Formula  Space group  Functional  Estimated band gap [eV]
B7Si4O16  #14  ML-HSE06 hybrid DFT  5.3